Estimates for ideal, clean interfaces

a film of hexagonal Ru(10$\bar{1}$1) on TiSi$_2$(111) [Fddd] was studied in ML-estimated r²SCAN+rVV10, where its separation work equals 4.6 J/m².
Within ML-estimated r²SCAN+rVV10, a film of hexagonal Ru(10$\bar{1}$1) on cubic antiperovskite Ca$_3$PN(100) (remark: this method failed a lab check: work of separation) is found to have a separation work of 2.1 J/m².
Within ML-estimated r²SCAN+rVV10, a film of bcc W(100) on monoclinic ZrTe$_3$(001) is found to have a separation work of 2.2 J/m².
Fm-3m Ni(111) on Fd-3m LiGa(111) was studied in ML-estimated r²SCAN+rVV10, where its separation work equals 2.3 J/m².
Within ML-estimated r²SCAN+rVV10, a film of tetragonal NbAs(001) on trigonal Sc$_2$C(0001) is found to have a separation work of 3.1 J/m².
a film of δ-Ni$_2$Si(101) on tetragonal HfSiS(001) was studied in ML-estimated r²SCAN+rVV10, where its separation work equals 1.3 J/m².
Fddd TiSi2(111) on Pnma CaH2(011) was studied in ML-estimated r²SCAN+rVV10 (remark: this method failed a lab check: work of separation), where its separation work equals 1.3 J/m².
a film of delafossite PtCoO$_2$(01$\bar{1}$2) on orthorhombic Y$_4$C$_5$(010) was studied in ML-estimated r²SCAN+rVV10, where its separation work equals 2.6 J/m².